Estimated by a model fitted to DFT

surrogate r²SCAN+rVV10 gives β′-TaRu(101)/rhombohedral Zr₃O(0001) a work per unit area to separate the interface into two free surfaces of 4.39 J/m2. surrogate r²SCAN+rVV10 predicts that cubic ScPt₃(111)/C40 NbGe₂(10-10) has a work per unit area to separate the interface into two free surfaces of 3.2 J/m2. surrogate r²SCAN+rVV10 gives the interface between Be(0001) and TiO₂(001) (brookite type) (remark: this method failed a lab check: a work of adhesion's change between two substrates) a reversible work per unit area to separate the interface into two free surfaces of 1.43 J/m2. surrogate r²SCAN+rVV10 predicts that cubic Ta₃Al₂C(100)/fcc Pd(111) has a work per unit area to separate the interface into two free surfaces of 4.78 J/m2. surrogate r²SCAN+rVV10 gives Cmcm ScGe(111) on P6/mmm ScB2(10-11) a work per unit area to separate the interface into two free surfaces of 2.68 J/m2. surrogate r²SCAN+rVV10 predicts that cubic ErSb(100)/β-W(110) has a work per unit area to separate the interface into two free surfaces of 2.66 J/m2. surrogate r²SCAN+rVV10 gives α-Al(111)/hexagonal BeO(11-20) (remark: this method failed a lab check: work of separation) a work per unit area to separate the interface into two free surfaces of 0.44 J/m2. surrogate r²SCAN+rVV10 predicts that P4/mmm TiAl(001) on Pm-3m NbIr3(110) has a work per unit area to separate the interface into two free surfaces of 6.4 J/m2. surrogate r²SCAN+rVV10 gives hexagonal Zr₅Si₃(0001)/rhombohedral Pt₃Te₄(0001) a work per unit area to separate the interface into two free surfaces of 2.04 J/m2. surrogate r²SCAN+rVV10 predicts that fcc Au(111)/cubic PdCu₃(100) has a work per unit area to separate the interface into two free surfaces of 3.2 J/m2. surrogate r²SCAN+rVV10 predicts that γ′-Cu₃Al(021)/bcc Na(100) has a work per unit area to separate the interface into two free surfaces of 1.34 J/m2. surrogate r²SCAN+rVV10 gives B2 TiRe(100)/tetragonal ZnGeAs₂(110) (remark: this method failed a lab check: work of separation) a work per unit area to separate the interface into two free surfaces of 3.27 J/m2. surrogate r²SCAN+rVV10 gives the interface between Sr(111) and rock salt-structured SrO(001) (remark: this method failed a lab check: a work of adhesion's change between two substrates) a reversible work per unit area to separate the interface into two free surfaces of 0.58 J/m2. surrogate r²SCAN+rVV10 gives cubic KMgF₃(100)/tetragonal PrOBr(001) a work per unit area to separate the interface into two free surfaces of 0.36 J/m2. surrogate r²SCAN+rVV10 gives Fm-3m Pt(111) on Fm-3m LaH2(110) a work per unit area to separate the interface into two free surfaces of 2.87 J/m2. surrogate r²SCAN+rVV10 predicts that hexagonal TaB₂(10-11)/cubic LuRh₂(111) has a work per unit area to separate the interface into two free surfaces of 3.82 J/m2. surrogate r²SCAN+rVV10 gives chalcopyrite-type CuPN₂(110)/orthorhombic MgGeN₂(100) a work per unit area to separate the interface into two free surfaces of 2.07 J/m2. surrogate r²SCAN+rVV10 gives sodalite-type Ca₄Al₆O₁₃(100)/stannite Cu₂CdGeTe₄(001) a work per unit area to separate the interface into two free surfaces of 0.53 J/m2. surrogate r²SCAN+rVV10 predicts that orthorhombic Ru₂Si(100)/monoclinic Ir₄Si₅(100) has a work per unit area to separate the interface into two free surfaces of 4.16 J/m2. surrogate r²SCAN+rVV10 predicts that tetragonal TiGa₃(001)/bcc Nb(110) has a work per unit area to separate the interface into two free surfaces of 4.08 J/m2. surrogate r²SCAN+rVV10 predicts that α-Ta(110)/tetragonal Nb₄O₅(101) has a work per unit area to separate the interface into two free surfaces of 3.16 J/m2. surrogate r²SCAN+rVV10 predicts that Pm-3m NiAl(110) on Pm-3n Mo3Si(110) has a work per unit area to separate the interface into two free surfaces of 4.31 J/m2. surrogate r²SCAN+rVV10 gives orthorhombic IrSi(010)/trigonal TiTe₂(0001) a work per unit area to separate the interface into two free surfaces of 1.15 J/m2. surrogate r²SCAN+rVV10 gives Pnma GaO2H(100) on Fd-3m Ge(100) a work per unit area to separate the interface into two free surfaces of 0.55 J/m2.